Throughout this document, values are a machine-learned model's estimates of what the named functional would produce, not calculations or measurements. Some random noise has been added.

Entry for an interface between amorphous In$_{0.9}$P$_{0.1}$O$_{1.6}$ and Si(001) containing interstitial Cu (remark: an idealized interface; a learned potential made the glass): ML-estimated r2SCAN solute segregation energy (energy with the dopant at its preferred interface site less that with it in the semiconductor) = -0.79 eV.
System: a single O interstitial located at the SiGe(001)/Sc boundary (remark: an idealized interface); functional: ML-estimated r2SCAN; minimum segregation energy (interface minus semiconductor interior, at the most favourable site): -2.5 eV.
Property: segregation energy (negative when the best interface site is more stable than a site inside the semiconductor); system: Li at an interstitial site at the buried interface of amorphous Al$_{0.6}$Nd$_{0.4}$O$_{1.5}$-covered Si(001) (remark: an idealized interface; a learned potential made the glass); ML-estimated r2SCAN value: -1.7 eV.
Here the segregation energy (negative when the best interface site is more stable than a site inside the semiconductor) for a substitutional B atom at the interface of Sn (white tin) on Si(110) (remark: an idealized interface) is given by ML-estimated r2SCAN as -0.5 eV.
With ML-estimated r2SCAN, the segregation energy (dopant energy at the best interface site minus that inside the semiconductor) for the ZrCu$_5$/Si(111) heterointerface hosting an extra Al atom between lattice sites (remark: an idealized interface) is about -2.8 eV.
In the case of the In-on-Si substitution at the boundary between Si(111) and a film of Ni$_3$Ge (remark: an idealized interface), the segregation energy (best interface site versus semiconductor bulk, negative values favour pile-up) from ML-estimated r2SCAN is -0.87 eV.
For a system consisting of an interface between TiSi and Ge(111) containing an interstitial Ru atom (remark: an idealized interface), the ML-estimated r2SCAN interface segregation energy (referenced to the dopant inside the semiconductor, negative if the best interface site attracts it) is about -2.05 eV.
The entry for B occupying one Si site at the junction of RhSi and SiGe(001) (remark: an idealized interface) records the ML-estimated r2SCAN solute segregation energy (energy with the dopant at its preferred interface site less that with it in the semiconductor) as -0.6 eV.
Checked the ML-estimated r2SCAN energy of segregation (dopant at the optimal interface site minus dopant in the semiconductor) for Be substituting for Si at the Si(111) face beneath a layer of TiCr$_2$ (remark: an idealized interface) and got -1.5 eV.
If ML-estimated r2SCAN is used for interstitial Cl at the interface between Pt$_3$Sn and Ge(001) (remark: an idealized interface), the resulting segregation energy is -2.0 eV.
Q: What is the ML-estimated r2SCAN segregation energy (negative when the best interface site is more stable than a site inside the semiconductor) for an extra Ti atom between lattice sites located at the SiGe(001)/Eu boundary (remark: an idealized interface)? A: -1.67 eV.
With the ML-estimated r2SCAN functional, the interface segregation energy (lowest-energy interface site minus semiconductor bulk site) for a single Ru interstitial at the interface between ZrSi$_2$ and Ge(111) (remark: an idealized interface) works out to -2.1 eV.
The ML-estimated r2SCAN best-site segregation energy (interface minus semiconductor interior) for Zn occupying one Si site sitting between the Ru film and the Si(110) surface (remark: an idealized interface) is -2.00 eV.
Turning to the Zn_i defect at the interface of TiAl$_2$ (relaxed from COD 1528043) on Si(110) (remark: an idealized interface), the ML-estimated r2SCAN interfacial segregation energy amounts to -1.9 eV.
Within the ML-estimated r2SCAN approximation, the segregation energy per atom (most stable interface position minus a position inside the semiconductor) for an interstitial Au atom at the plane of contact between amorphous Hf$_{0.5}$Zr$_{0.5}$O$_{1.45}$N$_{0.36}$ and Si(001) (remark: an idealized interface; a learned potential made the glass) takes the value about -1.5 eV.
